Estimates for ideal, clean interfaces

Calculations on IrGe4(10-11) deposited on BaAgP(10-10) with estimated r²SCAN+rVV10 (remark: this method failed a lab check: work of separation) yield a W_sep of 0.98 J m⁻². Calculations on Ru(10-11) deposited on SrPd2(111) with estimated r²SCAN+rVV10 yield a W_sep of 2.86 J m⁻². With estimated r²SCAN+rVV10, we obtain for TiSi(110) deposited on BaTe(100) (remark: this method failed a lab check: work of separation) a W_sep of 0.93 J m⁻². With estimated r²SCAN+rVV10, we obtain for NdPt2(100) deposited on ScB2(11-20) a W_sep of 3.65 J m⁻². Calculations on SrPd5(10-10) deposited on SrPd2(100) with estimated r²SCAN+rVV10 yield a W_sep of 2.73 J m⁻². With estimated r²SCAN+rVV10, we obtain for La(001) on LaScO3(100) (orthorhombic perovskite structure) (remark: this method failed a lab check: a work of adhesion's change between two substrates) a W_sep of 1.37 J m⁻². Calculations on V3Si(100) deposited on NiSi2(111) with estimated r²SCAN+rVV10 yield a W_sep of 3.7 J m⁻². Calculations on CaPtO3(110) deposited on NaBr(110) with estimated r²SCAN+rVV10 yield a W_sep of 0.84 J m⁻². With estimated r²SCAN+rVV10, we obtain for SnS2(0001) deposited on SrCaGe(001) a W_sep of 1.09 J m⁻². With estimated r²SCAN+rVV10, we obtain for Na3P(0001) deposited on SrO2(001) a W_sep of 0.49 J m⁻². Calculations on BaSnF6(10-10) deposited on CaWO4(001) with estimated r²SCAN+rVV10 yield a W_sep of 0.52 J m⁻². With estimated r²SCAN+rVV10, we obtain for MgF2(110) deposited on TbNiSb(100) a W_sep of 0.95 J m⁻².